Learned estimates of DFT results for real and hypothetical materials

Calculations on Te2S (R3m) with ML-HSE06+D3 yield a clamped-ion dielectric permittivity ε(∞) of 19.3.